The room-temperature ML-estimated electrical resistivity of B2NNi2Tm (I4/mmm, No. 139) comes to 61 μΩ·cm.